Please note that all values here are machine-learned estimates of the indicated method's results, not actual calculations or measurements. Some random noise has been added.

The surrogate r2SCAN prediction for the interface segregation energy (referenced to the dopant inside the semiconductor, negative if the best interface site attracts it) of an interstitial Sc atom at the interface that Si(111) forms with V3B2 (remark: an idealized interface) is -2.34 eV.
In surrogate r2SCAN, the work of separation associated with a layer of Pd(111) on a substrate of wurtzite-type BeO(10-10) with B at a coverage of 3/4 ML sandwiched between them (remark: not checked against measurements) is 0.2 J/m2.
At the surrogate r2SCAN level, the relaxed adhesion energy (work per area to split the interface, minimized over which surface keeps the impurity) for the Sn(100)/WSi2(001) (molybdenum disilicide structure) interface with 7.8 O atoms per square nanometre (remark: not checked against measurements) is about 1.0 J/m².
Result for an interface holding 4.5e14 atoms/cm² of Cl between Sn(100) and Co-ended FeSi-type CoSi(111) (remark: this method has passed no lab check, and failed one on pairs that react), surrogate r2SCAN+rVV10 level, relaxed work of separation (cost per unit area of detaching the film, with the impurity on the more favourable face): about 1.10 J/m2.
The surrogate r2SCAN value of the work of adhesion (energy per area to part the interface into relaxed surfaces, leaving the impurity where the energy is lower) for the TiAl(101)/HfO2(210) (polar orthorhombic hafnia structure) stack with Mg at 7.0 atoms per nm² between the layers (remark: not checked against measurements) is 1.6 J/m².
For a system consisting of a pair of adjacent defects in monolayer WS2 comprising an empty S lattice site and substitutional Pd on the W site, the surrogate HSE06 defect-pair binding energy (all species neutral, positive for attraction) is 1.9 eV.
System: vanadium occupying one Cu site directly beside the O monovacancy in cuprite Cu2O; functional: surrogate HSE06; pair stabilization energy (energy saved by combining two neutral defects into a neutral complex): 0.53 eV.
Next is Ir(111) deposited over 2/3 ML of Cl on rutile-type OsO2(110) (remark: not checked against measurements), where surrogate r2SCAN puts the interfacial work of separation (both surfaces relaxed, impurity retained by the one that binds it more strongly) at 1.3 J/m².
The surrogate HSE06 pair binding strength (energy by which the neutral pair lies below its separate neutral constituents) for monolayer MoSe2 containing P on the Se sublattice and an added O atom on top of the layer as nearest neighbours is 2.67 eV.
